# Predictions of a model fitted to DFT for real and hypothetical materials

compound & space group & system & method & result \\
\hline
Ba$_{2}$NO$_{3}$U & Immm, no. 71 & (013) surface plane & ML-RPBE & CO adsorption energy using the revised PBE functional of Hammer, Hansen and Nørskov -0.74 eV \\
AgC$_{5}$Sr$_{3}$Ti$_{3}$ & Pmma, no. 51 & (211) surface plane & an ML model of the study of adsorption in HSE06 (starting from r²SCAN's structures) & HSE06 adsorption energy of OH -2.39 eV \\
SbSe$_{4}$U & P2$_{1}$/m, no. 11 & (011) surface plane & ML-RPBE & ΔE_H (RPBE) 0.42 eV \\
AuBFePd$_{5}$Ti$_{2}$ & I4mm, no. 107 & (110) surface plane & an ML model of the study of adsorption in HSE06+D4 (starting from r²SCAN's structures) & HSE06-D4 adsorption energy of OH -1.39 eV \\
Cu$_{7}$LaMn$_{2}$Se$_{8}$ & P3m1, no. 156 & (01-12) surface plane & ML-r2SCAN & r²SCAN adsorption energy of OOH 3.44 eV \\
NiSbGa & P21/c & (100) surface & ML-r2SCAN & r²SCAN adsorption energy of N$_{2}$ 1.05 eV \\
NdZn2Si2 & I4/mmm & (103) surface & ML-r2SCAN & r²SCAN ΔE$_{ads}$(H) -0.14 eV \\
CFeMgMn$_{2}$ & P4/mmm, no. 123 & (110) surface plane & ML-RPBE & CH$_{3}$ adsorption energy using the revised PBE functional of Hammer, Hansen and Nørskov 0.39 eV \\